These calculated values have been blurred a little, so none is exact

Within approximate hybrid DFT (HSE06), a vacancy of O next to a vacancy of O in HfO2 [Pca21] is found to have a binding energy of the complex (EF at the CBM, positive if bound) of 0.55 eV. Within approximate hybrid DFT (HSE06), a vacancy–nitrogen defect pair (V_Al–N_O) in α-alumina [R-3c] (remark: N_O–v_Al(+1) can rearrange into a lower defect; N_O–v_Al can rearrange into a lower defect; v_Al can rearrange into a lower defect) is found to have a binding energy of the complex ((N_O–V_Al) (q = +1) formed from N_O (q = +1) + V_Al (q = 0), positive if bound) of 4.59 eV. Within approximate hybrid DFT (HSE06), a hydrogen–boron defect pair (Hᵢ–B_Si) in sinoite (disilicon dinitride oxide) is found to have a binding energy of the complex (neutral defects, positive if bound) of 4.67 eV. Interstitial C next to interstitial H in diamond cubic Si [Fd-3m] was studied in approximate hybrid DFT (HSE06), where its binding energy of the complex (EF at the VBM, positive if bound) equals 2.27 eV. Within approximate hybrid DFT (HSE06), a vacancy–aluminum defect pair (V_La–Al_La) in A-lanthanum oxide (remark: Al_La–v_La can rearrange into a lower defect) is found to have a binding energy of the complex (EF at midgap, positive if bound) of 0.36 eV. S on O's site next to a vacancy of Ga in beta-Ga2O3 [C2/m] was studied in approximate hybrid DFT (HSE06) (remark: S_O–v_Ga can rearrange into a lower defect; v_Ga can rearrange into a lower defect), where its binding energy of the complex ((S_O–V_Ga) (q = -1) formed from S_O (q = 0) + V_Ga (q = -1), positive if bound) equals 2.08 eV. Within approximate hybrid DFT (HSE06), a nitrogen–fluorine defect pair (N_S–F_S) in molybdenite (molybdenum disulfide) [P6₃/mmc] is found to have a binding energy of the complex (neutral defects, positive if bound) of 0.88 eV. Within approximate hybrid DFT (HSE06), Be on Ga's site next to Be on Ga's site in wurtzite GaN [P63mc] is found to have a binding energy of the complex ((Be_Ga–Be_Ga) (q = -1) formed from Be_Ga (q = -1) + Be_Ga (q = 0), positive if bound) of 0.5 eV. Within approximate hybrid DFT (HSE06), a beryllium–arsenic defect pair (Be_C–As_C) in carbon (C) [Fd-3m] is found to have a binding energy of the complex (EF at the VBM, positive if bound) of 2.42 eV. Within approximate hybrid DFT (HSE06), P on Si's site next to S on C's site in 4H-SiC [P63mc] is found to have a binding energy of the complex (EF at midgap, positive if bound) of -0.93 eV. A phosphorus–phosphorus defect pair (P_Si–P_Ge) in zincblende Si₀.₅Ge₀.₅ [F-43m] (compositionally ordered alloy) was studied in approximate hybrid DFT (HSE06) (remark: P_Ge–P_Si can rearrange into a lower defect; P_Si(+1) can rearrange into a lower defect), where its binding energy of the complex ((P_Ge–P_Si) (q = 0) formed from P_Ge (q = +1) + P_Si (q = +1) + 2 e⁻, positive if bound) equals 1.13 eV.